Machine-learning estimates, not calculations

ML-estimated HSE06 hybrid DFT gives the aluminum–hydrogen complex (Al(Si)–Hᵢ) in quartz (SiO₂) (space group P3₂21) a complex binding energy for Al(Si)[1−] + Hᵢ[1−] -> (Al(Si)–Hᵢ)[2−] (energy cost of separating the pair) of -0.9 eV. estimated HSE06 hybrid DFT gives the beryllium–lithium complex (Beᵢ–Liᵢ) in monoclinic HfO₂ (space group P2₁/c) a complex binding energy for Beᵢ[2+] + Liᵢ[1+] -> (Beᵢ–Liᵢ)[3+] (energy cost of separating the pair) of -0.27 eV. ML-HSE06 hybrid DFT gives Be on Al's site next to Zr on Al's site in α-Al2O3 (space group R-3c) (remark: shallow levels aren't counted) an ε(0/1+) − E_v of 0.75 eV. estimated HSE06 hybrid DFT predicts that Ge on Hf's site next to interstitial F in HfZrO4 (space group Pc) (an ordered alloy) has a complex binding energy for Ge(Hf)[0] + Fᵢ[1−] -> (Ge(Hf)–Fᵢ)[1−] (energy cost of separating the pair) of 0.38 eV.